Rough figures, taken from calculations and perturbed at random.

Approximate r2SCAN (VASP, relaxed, k points: 6) predicts the segregation energy ΔE_seg vs. bulk for the arsenic impurity occupying silicon site 1 in plane 5, surrounded by 4 Si, at an amorphous Mo₀.₃₃Si₀.₆₇ contact on silicon (sample 1) to be about -0.66 eV.
The value we adopt for the approximate r2SCAN+rVV10 with HSE06 band edges hole Schottky barrier of BaMg₂Bi₂(101̄1) contacted by Pd₅B₂(201) (remark: this method failed a lab check: a barrier's change between two metals on one substrate) is -0.31 eV.
Question: For Te substituting for Ge or Si at the Si₀.₅Ge₀.₅/Si(111) heterointerface (1.95×10¹⁴ per cm²) (remark: the alloy is an ordered stand-in), what is the interface segregation energy E_seg with respect to bulk Si in approximate DFT (r2SCAN)? Answer: 0.03 eV.
We report the approximate DFT (r2SCAN) relative energy of the most stable configuration found at 4.81 Å separation (q = +2, closest pair set to zero) for the V_O–Hf_Zr center in m-ZrO₂ as 0.09 eV.
Approximate hybrid DFT (HSE06) | the V_Si–B_Si center in diamond cubic Si | E_bind (positive means attraction) for (B_Si-V_Si)⁰ from B_Si⁻¹ + V_Si⁺¹ | about 0.88 eV
The short answer is that the approximate DFT (r2SCAN) barrier to long-range migration in three dimensions for In migration by the interstitial mechanism in Y3Al5O12 (Ia-3d, garnet, charge +1) is 0.5 eV.
The approximate hybrid DFT (HSE06) data give the E_bind (positive means attraction) for neutral defects for the Mg_Ga–Cu_Ga center in zinc-blende GaAs (F4̄3m) as about -0.08 eV.
According to approximate r2SCAN (VASP, relaxed, k points: 4), the segregation energy ΔE_seg vs. bulk for P for Si in plane 1 (site 3, with 6 Ti and 2 Si as neighbours) at a contact of amorphous Ti0.50Si0.50 on Si, sample 11 equals about -1.12 eV.
The value we adopt for the approximate HSE06 + spin-orbit coupling E_v(Si) - E_v(Si₀.₆₅₆₂₅Ge₀.₂₈₁₂₅Sn₀.₀₆₂₅) of the Si/Si₀.₆₅₆₂₅Ge₀.₂₈₁₂₅Sn₀.₀₆₂₅ heterojunction, (110) orientation, at the in-plane lattice constant of Si₀.₇₅Ge₀.₂₅ is about -0.38 eV.
We consider V_Ag-mediated Ti_Ag diffusion in fcc Ag, for which the approximate DFT (r2SCAN) barrier to long-range migration in three dimensions is 0.82 eV.
Approximate PBE0 puts the E_bind (positive means attraction) for (F_O-F_O)⁰ from F_O⁰ + F_O⁰ for F on O's site next to F on O's site in cubic Sc2O3 (Ia-3) at 0.51 eV.
Method: approximate hybrid DFT (HSE06); property: transition level ε(-1/+1) measured down from the CBM; structure: the O_N–Ge_Si center in beta-Si₃N₄; value: about 3.04 eV.
At the approximate DFT (r2SCAN) level, the interface segregation energy with respect to a bulk-like site in In₀.₅Al₀.₅As for interstitial Cl at the In₀.₅Al₀.₅As/InP(001) interface (1.43×10¹⁴ per cm²) (remark: a nearly equal site gives another shift) is about 0.11 eV.
At the approximate DFT (r2SCAN) level, the barrier to long-range migration in three dimensions for Si migration by the vacancy mechanism in Ir (Fm-3m, fcc, on Ir's site, paired with a vacancy of Ir) is about 1.46 eV.
Note on the C-doped Cu Σ5(210) grain boundary (interstitial site 2, 2× cell): energy of segregation per defect with approximate r2SCAN (Ansatz, on a learned potential's structure, coarse mesh) is about -1.2 eV.
With the approximate r2SCAN+rVV10 with HSE06 band edges functional, the E_v(Mo₀.₂₅W₀.₇₅Te₂) - E_v(PbO) for a PbO/MoₓW₁₋ₓTe₂ (x = 0.25) van der Waals heterostructure (remark: this method failed a lab check: barrier for holes) works out to about 0.83 eV.
